Neural-network predictions for real and hypothetical materials (not calculations)

calcium cadmium zirconium sulfide Ca2CdZrS5 [Cmc21, No. 36] by ML-r2SCAN => Debye temp. (from avg. phonon frequency) 359 K